Estimated by a model fitted to DFT

A15 Cr3Si(110) deposited on orthorhombic FeAl6(100) was studied in ML-predicted r2SCAN+rVV10, where its work of separation equals 4.63 J/m².
bcc Mo(110) deposited on D022 NbGa3(001) was studied in ML-predicted r2SCAN+rVV10, where its work of separation equals 4.75 J/m².
tetragonal HfH2(112) deposited on rhombohedral Al2O3(01-12) was studied in ML-predicted r2SCAN+rVV10 (remark: this method failed a lab check: work of separation), where its work of separation equals 1.69 J/m².
tetragonal TaMoN(001) deposited on tetragonal Ga2AsP(112) [zincblende (110)] was studied in ML-predicted r2SCAN+rVV10 (remark: this method failed a lab check: work of separation), where its work of separation equals 1.17 J/m².
Pnma NiGe(101) on Fm-3m SrF2(111) was studied in ML-predicted r2SCAN+rVV10 (remark: this method failed a lab check: work of separation), where its work of separation equals 0.36 J/m².
rhombohedral AlF3(11-20) deposited on trigonal MgAl2C2(0001) was studied in ML-predicted r2SCAN+rVV10, where its work of separation equals 0.51 J/m².
Within ML-predicted r2SCAN+rVV10, cubic Laves phase PrPt2(111) deposited on hexagonal Hf(0001) is found to have a work of separation of 3.7 J/m².
tetragonal Nb3B2(100) deposited on rhombohedral Bi2Te3(0001) was studied in ML-predicted r2SCAN+rVV10 (remark: this method failed a lab check: work of separation), where its work of separation equals 1.92 J/m².
Within ML-predicted r2SCAN+rVV10, cubic CoAl(100) deposited on cubic YPo(100) is found to have a work of separation of 2.97 J/m².
C15 YRh2(111) deposited on bcc Ra(110) was studied in ML-predicted r2SCAN+rVV10, where its work of separation equals 1.7 J/m².
hexagonal Pd2Si(0001) deposited on trigonal Sb2Te(0001) was studied in ML-predicted r2SCAN+rVV10, where its work of separation equals 1.28 J/m².
I4/mmm TiH2(101) on P-62m TaN(11-20) was studied in ML-predicted r2SCAN+rVV10, where its work of separation equals 2.88 J/m².
C2/m Pt3Si(110) on P-3m1 Ti2O(01-11) was studied in ML-predicted r2SCAN+rVV10, where its work of separation equals 4.07 J/m².
cubic MgPd(111) deposited on hexagonal Zr5Si3(0001) was studied in ML-predicted r2SCAN+rVV10, where its work of separation equals 3.75 J/m².
ζ-Fe2N-structured Mo2C(111) covered by La(111) was studied in ML-predicted r2SCAN+rVV10 (remark: this method has passed no lab check, and failed one on pairs that react), where its work of separation equals 3.05 J/m².
Within ML-predicted r2SCAN+rVV10, hexagonal Pr(0001) deposited on rutile IrO2(110) is found to have a work of separation of 5.1 J/m².
B2 ErMg(110) deposited on β-Ta2N(0001) was studied in ML-predicted r2SCAN+rVV10, where its work of separation equals 3.76 J/m².
Within ML-predicted r2SCAN+rVV10, L12 VIr3(100) deposited on trigonal AgScSe2(10-14) (remark: this method failed a lab check: work of separation) is found to have a work of separation of 2.73 J/m².
rutile-structured ZnF2(110) covered by Pd(111) was studied in ML-predicted r2SCAN+rVV10 (remark: this method failed a lab check: a work of adhesion's change between two substrates), where its work of separation equals 0.77 J/m².
Within ML-predicted r2SCAN+rVV10, P6/mmm NbAu2(10-11) on P21/c Co2Al9(101) is found to have a work of separation of 3.22 J/m².
Within ML-predicted r2SCAN+rVV10, tetragonal VNi3(001) deposited on hcp Lu(0001) is found to have a work of separation of 4.17 J/m².
α-Pt2Si(100) deposited on hexagonal LaCu2(10-11) was studied in ML-predicted r2SCAN+rVV10, where its work of separation equals 2.95 J/m².
Within ML-predicted r2SCAN+rVV10, B-type pentoxide-structured Nb2O5(110) covered by V(110) (remark: this method failed a lab check: a work of adhesion's change between two substrates) is found to have a work of separation of 3.11 J/m².
Within ML-predicted r2SCAN+rVV10, hexagonal Sr(10-11) deposited on hcp Os(10-11) is found to have a work of separation of 2.56 J/m².
Within ML-predicted r2SCAN+rVV10, Pnma SrRuO3(010) on F-43m AlP(100) (remark: this method failed a lab check: work of separation) is found to have a work of separation of 2.46 J/m².
cubic NaBr(110) deposited on zinc-blende AlSb(110) was studied in ML-predicted r2SCAN+rVV10, where its work of separation equals 0.65 J/m².
Fm-3m HoTe(100) on Fm-3m DyH2(111) was studied in ML-predicted r2SCAN+rVV10, where its work of separation equals 1.04 J/m².
Within ML-predicted r2SCAN+rVV10, matlockite-structured LaOBr(001) covered by Ti(0001) (remark: this method failed a lab check: a work of adhesion's change between two substrates) is found to have a work of separation of 0.76 J/m².
Within ML-predicted r2SCAN+rVV10, P-3m1 Ni2In3(01-11) on Cmmm Ta5B6(010) is found to have a work of separation of 3.09 J/m².
Within ML-predicted r2SCAN+rVV10, fcc Au(110) deposited on cubic BaSnO3(110) (remark: this method failed a lab check: work of separation) is found to have a work of separation of 1.24 J/m².
tetragonal BaWO4(101) deposited on chalcopyrite CuBS2(101) was studied in ML-predicted r2SCAN+rVV10, where its work of separation equals 0.59 J/m².
Within ML-predicted r2SCAN+rVV10, 1T-PdTe2(0001) deposited on orthorhombic V2MoO8(010) (remark: this method failed a lab check: work of separation) is found to have a work of separation of 0.45 J/m².